- orthorhombic Na$_{2}$PtO$_{2}$(001) with a B2 HoRh(110) overlayer: ML-r²SCAN+rVV10 (remark: this method failed a lab check) interfacial work of separation 1.07 J/m^2
- tetragonal FePt(100) with an orthorhombic Ta$_{3}$N$_{5}$(001) overlayer: ML-r²SCAN+rVV10 (remark: this method failed a lab check) interfacial work of separation 2.89 J/m^2
- pyrochlore Bi$_{2}$Ru$_{2}$O$_{7}$(111) with a cubic BaO(100) overlayer: ML-r²SCAN+rVV10 (remark: this method failed a lab check) interfacial work of separation 1.12 J/m^2
- hexagonal Cd(0001) with an orthorhombic YSi(111) overlayer, lattice match 2: ML-r²SCAN+rVV10 (remark: this method failed a lab check) interfacial work of separation 1.31 J/m^2
- orthorhombic Ta$_{3}$N$_{5}$(001) with a rhombohedral LaCuO$_{2}$(01-12) overlayer: ML-r²SCAN+rVV10 (remark: this method failed a lab check) interfacial work of separation 1.57 J/m^2
- cubic YP(100) with a bcc Nb(110) overlayer: ML-r²SCAN+rVV10 (remark: this method failed a lab check) interfacial work of separation 2.44 J/m^2
- orthorhombic antiperovskite Sr$_{3}$SiO(010) with a cubic CaF$_{2}$(110) overlayer: ML-r²SCAN+rVV10 (remark: this method failed a lab check) interfacial work of separation 1.03 J/m^2
- trigonal Sb$_{2}$Te(0001) with a tetragonal Si$_{3}$Ge(112) [diamond structure (110)] overlayer: ML-r²SCAN+rVV10 (remark: this method failed a lab check) interfacial work of separation 0.90 J/m^2
- tetragonal TiGa$_{3}$(112) with a B1 NaI(100) overlayer: ML-r²SCAN+rVV10 (remark: this method failed a lab check) interfacial work of separation 0.45 J/m^2
- Im-3 IrP3(100) on Fd-3m Pd13Te3(100): ML-r²SCAN+rVV10 (remark: this method failed a lab check) interfacial work of separation 2.66 J/m^2
- fcc Cu(100) with a monoclinic Pd$_{7}$Se$_{2}$(10-1) overlayer: ML-r²SCAN+rVV10 (remark: this method failed a lab check) interfacial work of separation 2.86 J/m^2
- orthorhombic AlInN$_{2}$(110) [wurtzite (10-10)] with a tetragonal MgF$_{2}$(101) overlayer: ML-r²SCAN+rVV10 (remark: this method failed a lab check) interfacial work of separation 1.07 J/m^2
- cuprite Cu$_{2}$O(110) with a trigonal Ta$_{2}$C(0001) overlayer: ML-r²SCAN+rVV10 (remark: this method failed a lab check) interfacial work of separation 4.27 J/m^2
- tetragonal Cu$_{2}$HgSiTe$_{4}$(001) with a cubic CaS(100) overlayer: ML-r²SCAN+rVV10 (remark: this method failed a lab check) interfacial work of separation 0.60 J/m^2
- tetragonal InGaAs$_{2}$(100) [zincblende (110)] with a cubic SrO(100) overlayer: ML-r²SCAN+rVV10 (remark: this method failed a lab check) interfacial work of separation 0.54 J/m^2
- orthorhombic CoB(210) with a cubic LaS(100) overlayer: ML-r²SCAN+rVV10 (remark: this method failed a lab check) interfacial work of separation 2.28 J/m^2
- tetragonal Ba$_{2}$ZnN$_{2}$(001) with a cubic TiN(100) overlayer: ML-r²SCAN+rVV10 (remark: this method failed a lab check) interfacial work of separation 1.00 J/m^2
- cubic Sn(110) with a cubic PbSe(100) overlayer, lattice match 2: ML-r²SCAN+rVV10 (remark: this method failed a lab check) interfacial work of separation 0.56 J/m^2
- hexagonal MoTe$_{2}$(0001) with a trigonal CaMg$_{2}$As$_{2}$(0001) overlayer: ML-r²SCAN+rVV10 (remark: this method failed a lab check) interfacial work of separation 0.42 J/m^2
- tetragonal Zn$_{3}$P$_{2}$(001) with a cubic TaC(100) overlayer: ML-r²SCAN+rVV10 (remark: this method failed a lab check) interfacial work of separation 1.00 J/m^2
- P-3m1 Ta2C(0001) on Fd-3m Ge(111), fit 2: ML-r²SCAN+rVV10 (remark: this method failed a lab check) interfacial work of separation 3.47 J/m^2
- I-42d ZnGeAs2(110) on Pnma BaI2(101): ML-r²SCAN+rVV10 (remark: this method failed a lab check) interfacial work of separation 0.33 J/m^2
- orthorhombic PbO(100) with a monoclinic ZrSe$_{3}$(001) overlayer: ML-r²SCAN+rVV10 (remark: this method failed a lab check) interfacial work of separation 0.31 J/m^2
- orthorhombic GeAsSe(001) with an orthorhombic Y$_{3}$Ge$_{4}$(001) overlayer: ML-r²SCAN+rVV10 (remark: this method failed a lab check) interfacial work of separation 1.05 J/m^2